ML-HSE06+SOC predicts that Si0.84375Ge0.15625/Si0.53125Ge0.46875 on Ge(110) (remark: this method failed a lab check) has a conduction band offset of Si0.53125Ge0.46875 with respect to Si0.84375Ge0.15625 of 0.20 eV.
ML-HSE06 on a learned potential's paths gives migration of the Se interstitial in Al2Cd4Si2TeSe10 (space group No. 2) (path: the easiest) an E_mig of 0.50 eV.
ML-r2SCAN with hybrid band edges gives amorphous Zn0.9Sn0.1O1.1 on 1L-MoS2 (remark: a learned potential made the glass; this method failed a lab check) a conduction band offset (barrier for electrons) of 0.13 eV.
ML-r2SCAN+rVV10 predicts that the (10-14) surface plane of ScAl4As5 (space group No. 160) has an ionisation energy of 5.40 eV.
ML-r2SCAN+rVV10 predicts that HfSc2CrTe3S3 (space group No. 146) (remark: without LO-TO splitting) has an ω_max(Γ) of 324 cm^-1.
ML-r²SCAN predicts that the (010) surface of BaCaAuSi3 (space group Fmmm) has a surface energy σ of 1.01 J m-2.
ML-r²SCAN predicts that La16Zr15O52(BO3)F (space group Pm) has an E_f of -3.72 eV atom⁻¹.
ML-r²SCAN predicts that the (0 1 0) surface plane of Cs2MoO4 (space group No. 62) has an ionisation energy of 6.27 eV.
ML-r2SCAN with HSE06's shift gives a-P2O5–Ta2O5 (93 mol% P2O5, 7 mol% Ta2O5) (remark: a learned potential made the glass; this method failed a lab check) an estimated Tauc gap energy ET of 5.98 eV.
ML-r2SCAN+rVV10 predicts that Sc6Mo3Se2S29 (space group No. 186) (for T = 300 K) has a lattice thermal conductivity without isotope scattering of 1.42 W/m·K.
ML-r2SCAN with HSE06's shift predicts that a-(ZrO2)0.83(Bi2O3)0.17 (remark: a learned potential made the glass; this method failed a lab check) has an estimated Tauc gap energy ET of 3.94 eV.
ML-r2SCAN with HSE06 band edges gives interstitial Mg in MgZn4Se5 (space group P3m1) (remark: further charges may be stable) a (1+/0) thermodynamic transition level above the valence band edge of 2.39 eV.